# Values estimated by a neural network for materials that may not exist (not first-principles results)

amorphous Cu47Zr22Al19Ti12 oxide by ML-r²SCAN+rVV10 (remark: a learned potential made the glass) => density 4.94 g/cm³
glassy boron zirconium silicon oxynitride (B₀.₅₄Zr₀.₃Si₀.₁₆O₁.₀₁₄N₀.₄₇₇) by ML-r²SCAN with HSE06's shift (remark: a learned potential made the glass; this method failed a lab check) => predicted optical band gap (Tauc) 4.05 eV
CdSe/Cd0.6875Mg0.3125Te on CdTe(001) by ML-HSE06 + SOC (remark: this method failed a lab check) => conduction-band edge of Cd₀.₆₈₇₅Mg₀.₃₁₂₅Te above that of CdSe 0.93 eV
rhombohedral NaAg₃S₂ (0001) (space group R3̄m) by ML-r²SCAN+rVV10 => IP 4.25 eV
Ho6V2PSe3 (space group Pmmn) by ML-r²SCAN (remark: 4f levels left out) => predicted energy gap 0.00 eV
tetragonal Sc₅Co₂Ni₄Ge₉ (space group I4/mmm) by ML-r²SCAN => modulus of rigidity 73 GPa
Tl dissolved in Au at 500 K by ML-r²SCAN => free energy of grain boundary segregation -0.40 eV
glassy Ag₀.₄₁Te₀.₃₂Ti₀.₂₃Se₀.₀₄ by ML-r²SCAN with HSE06's shift (remark: a learned potential made the glass; this method failed a lab check) => predicted optical band gap (Tauc) 1.49 eV
orthorhombic Ga₂AlN₃ (space group Imm2), gadolinium-for-gallium substitution (Gd_Ga) by ML-HSE (remark: further charges may be stable; 4f levels left out) => charge-state transition level (0/+) referenced to the VBM 0.09 eV
orthorhombic EuAlN (space group Cmcm) by ML-r²SCAN => predicted energy gap 0.00 eV
WIr/BAs (001) interface by ML-r²SCAN with HSE06 band edges (remark: this method failed a lab check) => n-type barrier height 1.34 eV
Sr0.5Pb0.5HfO3/Ba0.5Ca0.5Zr0.25Hf0.75O3 on K0.5Ag0.5NbO3(001) by an ML model of a dielectric-dependent hybrid + SOC (remark: this method failed a lab check) => valence-band edge of Sr₀.₅Pb₀.₅HfO₃ above that of Ba₀.₅Ca₀.₅Zr₀.₂₅Hf₀.₇₅O₃ 1.27 eV
cubic Cu₃HfTe₄ (100) (space group P4̄3m) by ML-r²SCAN => CO adsorption energy (r2SCAN) -1.21 eV
tetragonal TaO₂ (100)/orthorhombic Sr₂Sn (101) stack by ML-r²SCAN+rVV10 with HSE06 band edges (remark: this method failed a lab check) => n-type barrier height 0.39 eV
monoclinic V₂CuAl (space group P2₁/m) by ML-r²SCAN => modulus of rigidity 59 GPa
hexagonal Zr₃Rh₂In₃ (101̄0) (space group P6̄2m) by an ML model of the study of adsorption in HSE06+D4 (starting from r²SCAN's structures) => oxygen adsorption energy E_ads at the HSE06-D4 level -2.50 eV
monolayer PtTe2 on Pt(110) by ML-r²SCAN+rVV10 => unrelaxed work of adhesion 2.17 J m-2
AlPSb (43.75% Sb)/AlGaAs (87.5% Al) heterojunction (substrate: GaAs(001)) by ML-HSE06 + SOC (remark: this method failed a lab check) => conduction-band edge of Al₀.₈₇₅Ga₀.₁₂₅As above that of AlP₀.₅₆₂₅Sb₀.₄₃₇₅ 0.20 eV
orthorhombic TlGe₃Bi₃O₁₂ (space group Cmc2₁) by ML-r²SCAN => r2SCAN-BTE orientationally averaged lattice thermal conductivity at 300 K in the isotopically pure limit 1.04 W m⁻¹ K⁻¹
hexagonal Na₂In₃Ge₂AsSe₇ (space group P6₃mc) by ML-r²SCAN+rVV10 => bulk modulus B_0 34.5 GPa
CuSe2 on ZnO(10-10) by ML-r²SCAN with HSE06 band edges (remark: this method failed a lab check) => n-type barrier height 0.76 eV
ZnNiF4 (space group P3) by ML-r²SCAN => r2SCAN-BTE orientationally averaged lattice thermal conductivity at 300 K in the isotopically pure limit 5.9 W m⁻¹ K⁻¹
orthorhombic Mn₂GeO₆ (space group Pmma) by ML-HSE (remark: without LO-TO splitting) => top zone-centre optical mode 827 cm^-1
trigonal NaMnCrF₆ (space group P3̄1c) by ML-r²SCAN+U => conduction-band effective mass 23.5 m0